Approximate values: calculated results with some random noise added.

Property: association energy (isolated defects minus complex) for neutral pair from neutral constituents; system: Hf on Al's site next to interstitial N in wurtzite AlN (P63mc); approximate HSE value: about 3.66 eV.
The association energy (isolated defects minus complex) for neutral pair from neutral constituents for C on B's site next to N on B's site in h-BN (P63/mmc), according to approximate HSE, is about 0.93 eV.
We consider the Sc_{Zr}–Si_{Zr} pair in monoclinic zirconia (P21/c), for which the approximate HSE association energy (isolated defects minus complex) for neutral pair from neutral constituents is about 0.5 eV.
In the approximate HSE description of the B_{C}–H_{i} pair in 4H-silicon carbide (P63mc), the association energy (isolated defects minus complex) for neutral pair from neutral constituents is 3.8 eV.
When the Si_{Ge}–V_{Ge} pair in rutile germanium dioxide (remark: the host may rearrange around Si_Ge–v_Ge(0); Si_Ge–v_Ge can rearrange into a lower defect; v_Ge(0) can rearrange into a lower defect; the host may rearrange around v_Ge(0); v_Ge can rearrange into a lower defect) is treated with approximate HSE, the association energy (isolated defects minus complex) for neutral pair from neutral constituents is about -0.27 eV.
If approximate HSE is used for the F_{O}–Sn_{Si} pair in alpha-quartz silica (P3221) (remark: the host may rearrange around F_O(0)), the resulting association energy (isolated defects minus complex) for neutral pair from neutral constituents is about 2.67 eV.
What does approximate HSE give for the association energy (isolated defects minus complex) for neutral pair from neutral constituents of the F_{N}–O_{N} pair in GaN (gallium nitride)? about -0.1 eV.
In the case of the Te_{Si}–Zn_{Si} pair in Si (silicon), the association energy (isolated defects minus complex) for neutral pair from neutral constituents from approximate HSE is about 2.74 eV.
For the N_{O}–H_{i} pair in Cu2O (cuprous oxide) (Pn-3m), the approximate HSE association energy (isolated defects minus complex) for neutral pair from neutral constituents is 1.85 eV.
Based on approximate HSE, the association energy (isolated defects minus complex) for neutral pair from neutral constituents for the Mg_{Ga}–Li_{i} pair in GaAs (gallium arsenide) is estimated at 2.03 eV.
If approximate HSE is used for the Al_{Si}–Ge_{Si} pair in beta-silicon nitride (P63/m), the resulting association energy (isolated defects minus complex) for neutral pair from neutral constituents is about 0.59 eV.
System: the Ga_{Hf}–La_{Zr} pair in ordered Hf0.5Zr0.5O2 (Pc, ordered alloy) (remark: the host may rearrange around Ga_Hf–La_Zr(0)); functional: approximate HSE; association energy (isolated defects minus complex) for neutral pair from neutral constituents: about 1.35 eV.
In approximate HSE, the association energy (isolated defects minus complex) for neutral pair from neutral constituents associated with Mg on Ti's site next to Y on Ti's site in anatase TiO2 (I41/amd) (remark: the host may rearrange around Mg_Ti–Y_Ti(0)) is about 0.8 eV.
